These calculated values have been blurred a little, so none is exact

crystal, system, theory, "pairing energy (Cl_C⁺³ + Hᵢ⁻¹ → (Cl_C–Hᵢ)⁺², energy cost of separating the pair) [eV]"
4H-silicon carbide, complex formed by chlorine on the carbon site and a hydrogen interstitial (Cl_C–Hᵢ), approximate HSE, 2.64